Estimated by a model fitted to DFT

Compound & Space group & System & Functional & Remark & Result \\
\hline
α-quartz SiO2 & - & interstitial Na atom next to the Na_i defect & estimated HSE06 & - & neutral-state association energy 3.46 eV \\
monoclinic HfO2 & P21/c & first-neighbour pair formed by an extra Na atom between lattice sites and interstitial Li & ML-HSE06 & - & binding energy for E_F pinned at mid-gap -0.07 eV \\
bixbyite In2O3 & - & nearest-neighbour configuration of the O vacancy and Be occupying one In site & estimated HSE06 & shallow levels aren't counted & +2/+1 thermodynamic level (from VBM) 0.52 eV \\
α-SnO & P4/nmm & nearest-neighbour configuration of the Cu interstitial and substitutional Ba on the Sn site & estimated HSE06 & - & binding energy when E_F lies at the valence band's top 0.06 eV \\
C & Fd-3m & interstitially diffusing Cr, q = 0, diamond-cubic & ML-predicted HSE06 & - & migration barrier 2.95 eV \\
4H-SiC & - & Zn atom occupying a Si site next to a K atom at an interstitial site & ML-predicted HSE06 & shallow levels aren't counted & position of the 0/-1 level above the VBM 0.58 eV \\
wurtzite GaN & - & complex of the Ni interstitial and Ti at a site normally held by Ga at nearest-neighbour separation & ML-predicted HSE06 & shallow levels aren't counted & thermodynamic charge transition level (+3/+2) from the valence band 0.2 eV \\
SiGe, ordered as zinc blende (the real alloy is random) & - & complex of Ga on the Si sublattice and a single Al atom replacing Ge at nearest-neighbour separation & surrogate HSE06 & shallow levels aren't counted & position of the -1/-2 level above the VBM 0.4 eV \\
wurtzite AlN & P63mc & Be_Al-Ta_Al pair & surrogate HSE06 & - & energy released by the reaction Be_Al(-1) + Ta_Al(0) → Be_Al–Ta_Al(-1) 0.22 eV \\
HfZrO4 & Pc & Na_Zr-Si_Hf complex, an ordered alloy & ML-predicted HSE06 & shallow levels aren't counted & ε(-1/-3) − E_V 1.82 eV \\
cubic Sc2O3 & Ia-3 & nearest-neighbor pair of Ni substituting for Sc and Ca in place of one Sc atom & ML-estimated HSE06 & shallow levels aren't counted & +2/+1 level below the conduction band minimum 5.42 eV \\
zinc-blende GaAs & - & Zn occupying one Ga site directly beside Br on the As sublattice & surrogate HSE06 & - & binding energy of the +1 complex 0.92 eV \\
germanium & - & extra, interstitial nitrogen atom next to an oxygen atom at an interstitial site & ML-estimated HSE06 & - & association energy for N_i(-1) + O_i(0) → N_i–O_i(-1) 0.93 eV \\
bulk hexagonal BN & - & complex of an interstitial Cl atom and interstitial O at nearest-neighbour separation & ML-predicted HSE06 & - & binding energy, neutral complex from neutral partners 2.62 eV \\
beta-Si3N4 & P63/m & substitutional Se on the N site and the V_Si defect on neighbouring sites & ML-predicted HSE06 & - & fixed-charge binding energy (q = -1) 4.24 eV \\
β-Ga2O3 & C2/m & one Co atom in an interstitial position and the Co_i defect side by side & surrogate HSE06 & - & binding energy (positive if they attract) (Co_i(+1) + Co_i(+2) → Co_i–Co_i(+3)) -0.69 eV \\
HfSiO4 & - & +1 state of the interstitial N atom, zircon-type & surrogate r2SCAN & - & diffusion barrier 1.83 eV \\
InGaZnO4 & P2/m & Sc at a site normally held by Zn and Sb at a site normally held by Zn on neighbouring sites, an ordered alloy & ML-estimated HSE06 & shallow levels aren't counted & position of the +4/+2 level above the VBM 1.78 eV \\
rutile GeO2 & - & Sn on the Ge site beside Sb in place of one Ge atom & surrogate HSE06 & - & binding energy for E_F pinned at the valence band's top -0.05 eV \\
rhombohedral LiTaO3 & - & 0 state of Co in interstitial configuration & estimated r2SCAN & - & migration enthalpy 0.75 eV \\
Y2O3 & - & Cl_O + V_O complex [+1], bixbyite & ML-estimated r2SCAN & - & kinetic barrier to long-range diffusion 2.79 eV \\
diamond cubic Si & Fd-3m & first-neighbour pair formed by a vacancy left by a missing Si atom and interstitial Cu & estimated HSE06 & - & binding energy (positive if they attract) (v_Si(0) + Cu_i(+1) → v_Si–Cu_i(+1)) 1.22 eV \\
sapphire (Al2O3) & - & 1NN complex of the Be interstitial with substitutional Re on the Al site & ML-estimated HSE06 & - & binding energy (positive if they attract) (Re_Al(-2) + Be_i(0) → Re_Al–Be_i(-2)) 1.63 eV \\
Si2N2O & Cmc21 & migration of interstitial Ti, orthorhombic, charge +1 & ML-HSE06 & - & long-range migration barrier 0.77 eV \\
ZnTe & - & 0 state of Hf on interstitial sites, zinc-blende & ML-predicted HSE06 & - & activation energy for migration 1.44 eV \\
periclase (MgO) & - & Ge at a site normally held by Mg in the first coordination shell of B on the Mg sublattice & ML-predicted HSE06 & - & fixed-charge binding energy for B_Mg(+1) + Ge_Mg(+2) → B_Mg–Ge_Mg(+3) 0.15 eV \\
SnO2 & P42/mnm & interstitial As in the +1 charge state, rutile & estimated r2SCAN & - & energy barrier for diffusion (excluding formation) 0.61 eV \\
m-ZrO2 & - & nearest-neighbor pair of In substituting for Zr and Cl substituting for O & ML-HSE06 & shallow levels aren't counted & location of ε(+2/0) above the valence band edge 0.75 eV \\
zinc-blende ZnSe & F-43m & Si_Zn substitutional defect adjacent to a single B atom replacing Zn & estimated HSE06 & - & Fermi-level-dependent binding energy at mid-gap -0.45 eV \\
WC-type TaN & - & Cl_N + V_N complex & ML-predicted r2SCAN & - & migration barrier 4.55 eV \\